Surrogate-model predictions

ML-HSE06 run on wurtzite GaN, V_N-V_N pair (remark: shallow levels aren't counted) finished: +4/+2 thermodynamic level (from VBM) = 0.1 eV
estimated HSE06 run on wurtzite ZnO, B_Zn-Fe_i complex finished: pair binding energy at total charge +3 = -0.09 eV
ML-HSE06 run on C (Fd-3m), O_C-Sc_C complex finished: binding energy for E_F pinned at the valence band's top = 3.96 eV
ML-predicted HSE06 run on wurtzite AlN (P63mc), missing N atom beside the N vacancy finished: binding energy (positive if they attract) (v_N(-1) + v_N(0) → v_N–v_N(-1)) = 1.25 eV